Machine-learning estimates, not calculations

The Mg–Mn complex (Mg_C–Mn_i) in carbon [Fd-3m, no. 227] was studied in ML-HSE06, where its E_bind (> 0 is attractive) for neutral defects equals 6.69 eV.
The Ge–Cl complex (Ge_Sn–Cl_i) in rutile tin dioxide was studied in ML-estimated HSE06 (remark: shallow levels aren't counted), where its charge-state transition level (+1/+2) referenced to the VBM equals 0.47 eV.
The Ca–N complex (Ca_Si–N_O) in α-quartz silica [P3_221, no. 154] was studied in ML-estimated HSE06 (remark: shallow levels aren't counted), where its charge-state transition level (0/+1) referenced to the VBM equals 2.38 eV.
Within surrogate HSE06, As on Ga's site next to Mo on Ga's site in zinc-blende GaAs [F-43m] (remark: shallow levels aren't counted) is found to have a charge-state transition level (+2/+3) referenced to the VBM of 0.12 eV.
The Ca–Y complex (Ca_Ga–Y_Ga) in gallium nitride was studied in ML-HSE06, where its E_bind (> 0 is attractive) for p-type limit, E_F = E_v equals 0.07 eV.
Within ML-estimated HSE06, the Cl–N complex (Cl_P–N_P) in gallium phosphide is found to have an E_bind (> 0 is attractive) for neutral defects of 0.36 eV.
Within ML-predicted HSE06, the Cl–Na complex (Cl_i–Na_i) in α-alumina [R-3c, no. 167] is found to have an E_bind (> 0 is attractive) for n-type limit, E_F = E_c of 0.59 eV.
The Ga–S complex (Ga_Si–S_Si) in 4H-silicon carbide was studied in ML-predicted HSE06 (remark: shallow levels aren't counted), where its charge-state transition level (0/+1) referenced to the VBM equals 2.37 eV.
Within ML-predicted r²SCAN, Mo migration by the interstitial mechanism in LaAlO3 [R-3c] (rhombohedral, charge +2) is found to have a migration barrier of 1.6 eV.
Within ML-predicted HSE06, the As–Ta complex (As_Hf–Ta_Hf) in baddeleyite-type hafnium oxide is found to have an E_bind (> 0 is attractive) for (As_Hf–Ta_Hf)′′ from As_Hf′′ + Ta_Hf× of 0.71 eV.
C on Hf's site next to a vacancy of O in HfSiO4 [I41/amd] was studied in estimated HSE06 (remark: shallow levels aren't counted), where its charge-state transition level (-2/-1) referenced to the VBM equals 4.78 eV.
The C–Lu complex (C_N–Lu_Al) in aluminum nitride was studied in ML-HSE06, where its E_bind (> 0 is attractive) for n-type limit, E_F = E_c equals -0.12 eV.
Within ML-predicted HSE06, the Ag–C complex (Ag_Si–C_i) in silicon is found to have an E_bind (> 0 is attractive) for (Ag_Si–C_i)′ from Ag_Si′ + C_i× of 1.6 eV.
The Ta–Zn complex (Ta_Ti–Zn_Ti) in anatase (titanium dioxide) was studied in ML-estimated HSE06 (remark: shallow levels aren't counted), where its charge-state transition level (-1/+1) under the CBM equals 2.57 eV.
The Cd–Li complex (Cd_In–Li_In) in bixbyite indium oxide was studied in ML-estimated HSE06, where its E_bind (> 0 is attractive) for Fermi level at the host's own trapped hole's level equals 0.92 eV.
Within ML-estimated HSE06, the Li–Zn complex (Li_Zn–Zn_O) in zinc oxide is found to have an E_bind (> 0 is attractive) for (Li_Zn–Zn_O)•••• from Li_Zn× + Zn_O•••• of 3.51 eV.